formula  space group  case  theory  remark  result
SrNbN2 (110)  P2_1/c  from the bulk band edges  ML-HSE06  -  IP 3.1 eV
amorphous B0.45W0.41Mg0.14  -  -  ML-r²SCAN  a learned potential made the glass  density ρ 11.3 g/cm^3